tetragonal rubidium tantalum tungsten oxide (RbTaWO6) (space group P4_122, No. 91), neutral oxygen-site vacancy (V(O)), in the oxygen-rich limit / ML-HSE06 / energy of formation: 5.00 eV
trigonal thallium gallium selenide (TlGaSe2) (space group P-3m1, No. 164), neutral selenium-site vacancy (V(Se)), in the selenium-rich limit / ML-r2SCAN / energy of formation: 2.30 eV
orthorhombic CsB3CN2 (space group Amm2, No. 38), neutral nitrogen-site vacancy (V(N)), in the nitrogen-rich limit / ML-r2SCAN / energy of formation: 6.86 eV
Na2MgIr3 (space group P63/mmc), neutral Mg vacancy, Mg-rich / ML-r2SCAN / energy of formation: 2.10 eV
monoclinic gadolinium rhodium chloride (GdRhCl6) (space group C2, No. 5), neutral gadolinium-site vacancy (V(Gd)), in the gadolinium-rich limit / ML-r2SCAN+rVV10 / energy of formation: 11.28 eV
monoclinic Ti9InNO8 (space group C2/m, No. 12), neutral oxygen-site vacancy (V(O)), in the oxygen-rich limit / ML-r2SCAN / energy of formation: 5.15 eV
MgAlCrO4 spinel (space group Imma, No. 74), neutral oxygen-site vacancy (V(O)), in the oxygen-rich limit / ML-r2SCAN / energy of formation: 6.20 eV
In (space group Fm-3m), neutral In vacancy, In-rich / ML-r2SCAN / energy of formation: 0.22 eV
orthorhombic cesium lithium hafnium selenide (CsLiHfSe3) (space group Cmcm, No. 63), neutral cesium-site vacancy (V(Cs)), in the cesium-rich limit / ML-r2SCAN+rVV10 / energy of formation: 3.69 eV
rhombohedral Sr2Mg2Sb2Te (space group R-3m, No. 166), neutral tellurium-site vacancy (V(Te)), in the tellurium-rich limit / ML-r2SCAN+rVV10 / energy of formation: 4.63 eV
monoclinic CuGa intermetallic (space group C2/m, No. 12), neutral gallium-site vacancy (V(Ga)), in the gallium-rich limit / ML-r2SCAN / energy of formation: 0.71 eV
tetragonal V5Zn3 intermetallic (space group I4/mcm, No. 140), neutral zinc-site vacancy (v(Zn)), in the zinc-rich limit / ML-r2SCAN / energy of formation: 2.10 eV
tetragonal BaZnSi2O6 (space group I4_1/acd, No. 142), neutral oxygen-site vacancy (V(O)), in the oxygen-rich limit / ML-r2SCAN / energy of formation: 5.35 eV
trigonal Ca4Ta3Sb3O19 (space group P3_112, No. 151), neutral calcium-site vacancy (V(Ca)), in the calcium-rich limit / ML-r2SCAN / energy of formation: 11.24 eV
cubic titanium rhodium germanide (Ti17Rh31Ge16) (space group I-43m, No. 217), neutral titanium-site vacancy (V(Ti)), in the titanium-rich limit / ML-r2SCAN / energy of formation: 0.21 eV
cubic Ag3Ge5P6 (space group I-43m, No. 217), neutral phosphorus-site vacancy (V(P)), in the phosphorus-rich limit / ML-r2SCAN / energy of formation: 1.92 eV
hexagonal ordered Y2CTe0.5S0.5 (space group P-6m2, No. 187), neutral carbon-site vacancy (V(C)), in the carbon-rich limit / ML-r2SCAN / energy of formation: 0.96 eV
monoclinic TiSn3Ge4O16 (space group P2, No. 3), neutral oxygen-site vacancy (V(O)), in the oxygen-rich limit / ML-r2SCAN+U / energy of formation: 4.26 eV
trigonal Gd6Zr18C3O11 (space group P-3m1, No. 164), neutral carbon-site vacancy (V(C)), in the carbon-rich limit / ML-r2SCAN / energy of formation: 2.41 eV
cubic GdNi4In intermetallic (space group F-43m, No. 216), neutral indium-site vacancy (V(In)), in the indium-rich limit / ML-r2SCAN / energy of formation: 2.03 eV
trigonal yttrium gallium germanide (YGa2Ge2) (space group P-3m1, No. 164), neutral germanium-site vacancy (V(Ge)), in the germanium-rich limit / ML-r2SCAN / energy of formation: 0.65 eV
rhombohedral silver hafnium sulfide (AgHf4S8) (space group R-3m, No. 166), neutral hafnium-site vacancy (V(Hf)), in the hafnium-rich limit / ML-r2SCAN+rVV10 / energy of formation: 4.54 eV
rhombohedral americium zirconium oxide (Am2Zr7O16) (space group R-3, No. 148), neutral oxygen-site vacancy (V(O)), in the oxygen-rich limit / ML-HSE06 / energy of formation: 5.84 eV
tetragonal Ba2Ra2ZnCu2S2O14 (space group P-42m, No. 111), neutral zinc-site vacancy (V(Zn)), in the zinc-rich limit / ML-r2SCAN / energy of formation: 5.05 eV
MgHf15C8N8 (space group P1), neutral N vacancy, N-rich / ML-r2SCAN / energy of formation: 3.60 eV
monoclinic magnesium tantalum aluminum nitride (Mg3Ta2Al4N6) (space group P2/m, No. 10), neutral magnesium-site vacancy (V(Mg)), in the magnesium-rich limit / ML-r2SCAN / energy of formation: 1.42 eV
trigonal zinc germanide (Zn2Ge3) (space group P3m1, No. 156), neutral zinc-site vacancy (V(Zn)), in the zinc-rich limit / ML-r2SCAN / energy of formation: 0.65 eV
monoclinic silver iridium oxide (Ag8Ir8O27) (space group Pm, No. 6), neutral iridium-site vacancy (V(Ir)), in the iridium-rich limit / ML-r2SCAN / energy of formation: 4.15 eV
monoclinic cadmium beryllium selenide (CdBe2Se3) (space group Cc, No. 9), neutral selenium-site vacancy (V(Se)), in the selenium-rich limit / ML-r2SCAN+rVV10 / energy of formation: 3.22 eV
triclinic lithium yttrium bismuth telluride (Li2YBiTe) (space group P-1, No. 2), neutral tellurium-site vacancy (V(Te)), in the tellurium-rich limit / ML-r2SCAN+rVV10 / energy of formation: 4.29 eV
tetragonal hafnium niobium silicide (Hf2NbSi2) (space group P4/mbm, No. 127), neutral hafnium-site vacancy (V(Hf)), in the hafnium-rich limit / ML-r2SCAN / energy of formation: 4.47 eV
orthorhombic Cu2CSe3 (space group Imma, No. 74), neutral carbon-site vacancy (V(C)), in the carbon-rich limit / ML-r2SCAN / energy of formation: 0.43 eV